Recall: the ML-estimated elastic constant C11 of La0.04Ce6.28Al0.8W0.88 is 46 GPa.